According to ML-r²SCAN, the (100) surface of SmOs4Si4 (space group P42/n) has a vacuum work function of 3.93 eV.